Surrogate-model predictions

Crystal & Space group & Case & Theory & Remark & Result \\
\hline
hexagonal La2O3 & P-3m1 & C on La's site next to Y on La's site & surrogate HSE06 & - & pairing energy (> 0 is attractive) for EF = Ev + Eg/2 0.38 eV \\
CuAu-type In0.5Ga0.5As & - & Hf at the Ga position adjacent to Sc at the Ga position, ordered alloy structure & ML-predicted HSE06 & - & pairing energy (> 0 is attractive) for (Hf_Ga–Sc_Ga)[+] formed from Hf_Ga[+] + Sc_Ga[0] 0.03 eV \\
magnesium monoxide (MgO) & - & Co interstitial adjacent to a K interstitial & ML-estimated HSE06 & shallow levels aren't counted & (4+/3+) defect level above the top of the valence band 0.63 eV \\
trisilicon tetranitride (Si3N4) & #176 & interstitial C diffusion, β-phase, -2 charge state & estimated r2SCAN & - & migration barrier 1.02 eV \\
indium gallium zinc oxide (InGaZnO4) & #10 & Fe at the Ga position adjacent to Mg at the In position, ordered alloy structure & ML-estimated HSE06 & - & pairing energy (> 0 is attractive) for neutral pair from neutral constituents 0.31 eV \\
carborundum (SiC) & #216 & C-vacancy-assisted migration of C-site H, 3C, +1 charge state & ML-estimated r2SCAN & - & migration barrier 2.71 eV \\
ordered Hf0.5Zr0.5O2 & #7 & Ti at the Hf position adjacent to a Cr interstitial, ordered alloy structure & ML-predicted HSE06 & shallow levels aren't counted & (0/-) defect level below the bottom of the conduction band 1.47 eV \\
zinc-blende GaP & F-43m & In on Ga's site next to interstitial H & estimated HSE06 & - & pairing energy (> 0 is attractive) for neutral pair from neutral constituents 0.02 eV \\
titanium(IV) carbide (TiC) & #225 & C-vacancy-assisted migration of C-site Ru, rock-salt & estimated r2SCAN & - & migration barrier 4.65 eV \\
beta-gallium sesquioxide & #12 & Li at the Ga position adjacent to interstitial Ga & ML-HSE06 & - & pairing energy (> 0 is attractive) for (Li_Ga–Ga_i)[+] formed from Li_Ga[2-] + Ga_i[3+] 4.16 eV \\
zinc-blende ZnSe & F-43m & As on Se's site next to a vacancy of Se & ML-HSE06 & - & pairing energy (> 0 is attractive) for (As_Se–V_Se)[-] formed from As_Se[-] + V_Se[0] 0.27 eV \\
alpha-quartz germanium(IV) oxide & #152 & Ge vacancy adjacent to a Be interstitial & ML-predicted HSE06 & shallow levels aren't counted & (0/2-) defect level below the bottom of the conduction band 1.11 eV \\